At the ML-r²SCAN+rVV10 level, amorphous boron-hydrogen (83 at.% B and 17 at.% H, 2.717 g/cm3) (remark: a learned potential made the glass) shows an E-modulus of 493 GPa.

According to ML-r²SCAN+rVV10, a-La0.51C0.39H0.1 (2.323 g/cm3) (remark: a learned potential made the glass) has an E-modulus of 59 GPa.

At the ML-r²SCAN level, Co0.74B0.23Ta0.03 metallic glass (remark: a learned potential made the glass; the modulus is about 15% above a fully relaxed glass's) shows an E-modulus of 190 GPa.

At the ML-r²SCAN+rVV10 level, amorphous Si96Zr4 oxynitride with 29% N (remark: a learned potential made the glass) shows an E-modulus of 114 GPa.